Compound	Space group	Theory	Poisson's ratio ν
Gd2Pt2O7	P1	ML-r²SCAN	0.319
In4FeNd	Pmma	ML-r²SCAN	0.269
Sn3Au3Cs	Amm2	ML-r²SCAN	0.348
Zr4MgPdSc	P4/mmm	ML-r²SCAN	0.316
MoTl2KF6	Fm-3m	ML-r2SCAN+U	0.367
Zr3PtF16	P1	ML-r²SCAN	0.225
Cu2In3Ga	P-4m2	ML-r²SCAN	0.313
SnSc4Te2Se	P2/c	ML-r²SCAN	0.252
Ti2CuMg3	P-4m2	ML-r²SCAN	0.251
PtInTa8C6	P2	ML-r²SCAN	0.280
AlY2As	Cmcm	ML-r²SCAN	0.236
CrAl6	C2/m	ML-r²SCAN	0.262
FeGaIn6SbO15	P-31c	ML-r2SCAN+U	0.334
La6PtGe2	P-62m	ML-r²SCAN	0.338
Cd2CaSnTe4	P2/m	ML-r2SCAN+rVV10	0.288
Co4HfGe	F-43m	ML-r²SCAN	0.404
PtVTi2	P4_2/mmc	ML-r²SCAN	0.281
Co2AlB2	I4/mmm	ML-r²SCAN	0.274
Sn8Cd7RbAs15	R32	ML-r2SCAN+rVV10	0.303
RhGaS3	Pnma	ML-r²SCAN	0.260
Sc2SiNiPt	C2/c	ML-r²SCAN	0.312
Au9Pd14Cu6Co7	Fmmm	ML-r²SCAN	0.362
LuAgSe2	R-3m	ML-r2SCAN+rVV10	0.373
GaInLa6	P4/mmm	ML-r²SCAN	0.266
Gd2FeNi4Ge4Rh4	P2/m	ML-r²SCAN	0.317
Ga3Ni4	I4/mmm	ML-r²SCAN	0.355
Ca3C3Se	P-6m2	ML-r²SCAN	0.285
Ag2P3	C2/m	ML-r²SCAN	0.357
WUNa2O7	Ama2	ML-r²SCAN	0.270
Pt3Ru2V3	Immm	ML-r²SCAN	0.290
Ni9IrMg2	R-3m	ML-r²SCAN	0.293
Ti3Sc4ZrC6O2	Pmmm	ML-r²SCAN	0.199